formula	functional	interface energy per unit area [J/m²]
HfRh/BAs (110) interface	ML-r2SCAN	0.53
Sc₂Pt/α-Ga₂O₃ (0001) interface	ML-r2SCAN	-5.08
Fe on InAlAs2(001)	ML-r2SCAN	3.28
Rh2Si on In2AsP(110)	ML-r2SCAN	0.83
LaB₆/BAs (001) interface	ML-r2SCAN	1.41
Cr3Ga on SiGe(001)	ML-r2SCAN	1.39
Mn₅Si₃/AlN (000-1) interface	ML-r2SCAN	3.51
Pt3Zn on GaAs(110)	ML-r2SCAN	0.26
HfOs/Si (111) interface	ML-r2SCAN	0.98
Ti₂Pd₃/InP (001) interface	ML-r2SCAN	-0.01
CuAl₂/ZnTe (110) interface	ML-r2SCAN	0.90
Ni₄B₃/GaN (0001) interface	ML-r2SCAN	1.76
ScAl₃/diamond (001) interface	ML-r2SCAN	3.49
Mo2N on AlGaSb2(001)	ML-r2SCAN	0.81
TaAl₃/Ge (111) interface	ML-r2SCAN	1.23
Hf₅Ga₃/β-Ga₂O₃ (001) interface	ML-r2SCAN	-2.01